Learned estimates of DFT results

Task: estimate the ML-r²SCAN result for tetragonal SrScO2F (P4/mmm, No. 123).
Answer: static dielectric constant 45

Q: What does ML-r²SCANh give for triclinic calcium molybdenum oxide (Ca3MoO6) (P-1, No. 2)?
A: The static dielectric constant is 20.

Task: estimate the ML-r²SCAN and r²SCAN+rVV10 result for tetragonal sodium cadmium lead sulfide (Na2CdPbS4) (I-42m, No. 121).
Answer: static dielectric constant 10

Q: What does ML-r²SCAN give for tetragonal Sc2V3B3O15 (I-4, No. 82)?
A: The static dielectric constant is 15.

Q: What does ML-r²SCAN+rVV10, with HSE06's ε∞ give for orthorhombic gadolinium scandium oxide (Gd3ScO6) (Cmc21, No. 36)?
A: The static dielectric constant is 16.

Q: What does ML-r²SCANh give for monoclinic Sr3CaSi6N2O13 (Cm, No. 8)?
A: The static dielectric constant is 9.

Q: What does ML-HSE give for monoclinic Cd2P6O17 (P21/c, No. 14)?
A: The static dielectric constant is 5.6.

Task: estimate the ML-r²SCAN+U, with PBEsol+U's ε∞ result for cubic lithium scandium copper oxide (LiScCu6O8) (Pm-3, No. 200).
Answer: static dielectric constant 18